A fitted model's guesses for known or invented materials.

With ML-HSE06 + SOC, we obtain for GaP0.3125Sb0.6875/GaP0.75Sb0.25 on InP(001) (remark: this method failed a lab check) a valence-band edge of GaP₀.₃₁₂₅Sb₀.₆₈₇₅ above that of GaP₀.₇₅Sb₀.₂₅ of 0.21 eV.
Calculations on the CdTe/CdMgTe (62.5% Cd) heterojunction on a (001) GaSb substrate with ML-HSE06 + SOC (remark: this method failed a lab check) yield a valence-band edge of CdTe above that of Cd₀.₆₂₅Mg₀.₃₇₅Te of 0.27 eV.
With ML-HSE06 + SOC, we obtain for the AlAs/In₀.₈₇₅Al₀.₁₂₅P₀.₆₈₇₅Sb₀.₃₁₂₅ heterojunction on a (001) GaSb substrate (remark: this method failed a lab check) a valence-band edge of AlAs above that of In₀.₈₇₅Al₀.₁₂₅P₀.₆₈₇₅Sb₀.₃₁₂₅ of -0.28 eV.
With ML-HSE06 + SOC, we obtain for the InP/In₀.₂₅Al₀.₆₂₅Ga₀.₁₂₅As₀.₃₇₅Sb₀.₆₂₅ heterojunction on a (001) InP substrate (remark: this method failed a lab check) a valence-band edge of InP above that of In₀.₂₅Al₀.₆₂₅Ga₀.₁₂₅As₀.₃₇₅Sb₀.₆₂₅ of -0.83 eV.
Calculations on the In₀.₁₈₇₅Ga₀.₈₁₂₅As₀.₄₃₇₅P₀.₅₆₂₅/InAlP (50% In) heterojunction on a (110) GaAs substrate with ML-HSE06 + SOC (remark: this method failed a lab check) yield a valence-band edge of In₀.₁₈₇₅Ga₀.₈₁₂₅As₀.₄₃₇₅P₀.₅₆₂₅ above that of In₀.₅Al₀.₅P of 0.51 eV.
With ML-HSE06 + SOC, we obtain for the Sn/In₀.₄₃₇₅Al₀.₅₆₂₅As₀.₃₇₅P₀.₆₂₅ heterojunction on a (110) GaAs substrate (remark: this method failed a lab check) a valence-band edge of Sn above that of In₀.₄₃₇₅Al₀.₅₆₂₅As₀.₃₇₅P₀.₆₂₅ of 1.25 eV.
Calculations on the Ge/SiSn (3.125% Sn) heterojunction on a (001) GaAs substrate with ML-HSE06 + SOC (remark: this method failed a lab check) yield a valence-band edge of Ge above that of Si₀.₉₆₈₇₅Sn₀.₀₃₁₂₅ of 0.56 eV.
Calculations on the InP/In₀.₂₅Al₀.₇₅As₀.₅₆₂₅Sb₀.₄₃₇₅ heterojunction on a (001) InP substrate with ML-HSE06 + SOC (remark: this method failed a lab check) yield a valence-band edge of InP above that of In₀.₂₅Al₀.₇₅As₀.₅₆₂₅Sb₀.₄₃₇₅ of -0.58 eV.